Surrogate-model predictions

* polar orthorhombic HfO2, single Nb atom replacing Hf as a nearest neighbour of substitutional P on the O site: ML-HSE06 energy gain upon Nb_Hf(-3) + P_O(-1) → Nb_Hf–P_O(-4) 0.41 eV